Surrogate-model predictions (not first-principles results):

Within ML-r2SCAN with HSE06 band edges, the HfCo2/SiGe (100) contact (remark: this method failed a lab check) is found to have a φ_Bn of 0.5 eV.